Formula & Symmetry & System & Method & Remark & Result \\
\hline
(110)-oriented orthorhombic F5 Ga1 Ni1 surface & C222$_1$, No. 20 & - & ML-r²SCAN & - & ionization energy 8.51 eV \\
monoclinic Al6 C7 Hf4 Ni8 Si2 & C2/c, No. 15 & - & ML-r²SCAN & - & estimated band gap 0.00 eV \\
V (100) [Im$\bar{3}$m] with an Ir$_3$Si (001) [I4/mcm] overlayer & - & - & ML-r²SCAN+rVV10 & this method failed a lab check & work of separation 6.41 J/m² \\
Hf2NbIn & Fm-3m & (110) surface & ML-r²SCAN & - & work function 4.34 eV \\